Mg3Rh3In2 (Immm, no. 71) by ML-r2SCAN meta-GGA => elastic constant (C11) 172 GPa
SrMn2C3 (Cmcm, no. 63) by ML-r2SCAN meta-GGA => elastic constant (C11) 186 GPa